ML-r2SCAN gives the (103) surface of CeBiOS2 (space group P4/nmm) an E_vac − EF of 3.9 eV.